Sr(111) on Ta-ended Ta2N(10−11) (ε-Fe2N structure) by ML-r²SCAN+rVV10 (remark: this method failed a lab check) => contact angle 0 degrees
Co(0001) on C(111) (diamond structure) by ML-r²SCAN+rVV10 (remark: this method failed a lab check) => contact angle 100 degrees
CuPd(110) on Ru-ended RuSi(111) (caesium chloride structure) by ML-r²SCAN+rVV10 (remark: this method failed a lab check) => contact angle 38 degrees
Ru(0001)–B-terminated AlB2(10−14) interface by ML-r²SCAN+rVV10 (remark: this method failed a lab check) => contact angle 74 degrees
Pd(111)–Mo2C(110) interface by ML-r²SCAN+rVV10 (remark: this method failed a lab check) => contact angle 0 degrees
Ru(0001)–Ni2Si(100) interface by ML-r²SCAN+rVV10 (remark: this method failed a lab check) => contact angle 72 degrees
Cr(110)–Ca-terminated CaSnO3(010) interface by ML-r²SCAN+rVV10 (remark: this method failed a lab check) => contact angle 124 degrees
Pb(111)–NiSi2(110) interface by ML-r²SCAN+rVV10 (remark: this method failed a lab check) => contact angle 0 degrees
Os(0001) on LiF(001) (rock salt structure) by ML-r²SCAN+rVV10 (remark: this method failed a lab check) => contact angle 153 degrees
Li(110)–corundum-structured Al2O3(11−20) interface by ML-r²SCAN+rVV10 (remark: this method failed a lab check) => contact angle 1 degrees
Ru(0001)–Ta3N5(011) interface by ML-r²SCAN+rVV10 (remark: this method failed a lab check) => contact angle 109 degrees
Li(110)–corundum-structured In2O3(01−12) interface by ML-r²SCAN+rVV10 (remark: this method failed a lab check) => contact angle 0 degrees
Ni(111)–Si-terminated Ti3SiC2(0001) interface by ML-r²SCAN+rVV10 (remark: this method failed a lab check) => contact angle 37 degrees
Cr(110)–Sr-terminated SrSnO3(010) interface by ML-r²SCAN+rVV10 (remark: this method failed a lab check) => contact angle 130 degrees
Sn(100)–IrSi(010) interface by ML-r²SCAN+rVV10 (remark: this method failed a lab check) => contact angle 0 degrees
CoAl(110)–SrVO3(110) interface by ML-r²SCAN+rVV10 (remark: this method failed a lab check) => contact angle 118 degrees
In(101)–Ta3N5(011) interface by ML-r²SCAN+rVV10 (remark: this method failed a lab check) => contact angle 55 degrees
Al(111) on SiO2(0001) (quartz structure) by ML-r²SCAN+rVV10 (remark: this method failed a lab check) => contact angle 142 degrees
RuAl(110)–Zr-terminated CaZrO3(010) interface by ML-r²SCAN+rVV10 (remark: this method failed a lab check) => contact angle 115 degrees
Ta(110)–VB(111) interface by ML-r²SCAN+rVV10 (remark: this method failed a lab check) => contact angle 30 degrees
Pt3Sn(111)–Pd2Si(10−11) interface by ML-r²SCAN+rVV10 (remark: this method failed a lab check) => contact angle 50 degrees
Pd(001) on TiSi2(001) (C49 structure) by ML-r²SCAN+rVV10 (remark: this method failed a lab check) => contact angle 0 degrees
Tl(0001)–V-terminated V3Si(001) interface by ML-r²SCAN+rVV10 (remark: this method failed a lab check) => contact angle 0 degrees
K(110) on La2O3(0001) (A-type sesquioxide structure) by ML-r²SCAN+rVV10 (remark: this method failed a lab check) => contact angle 34 degrees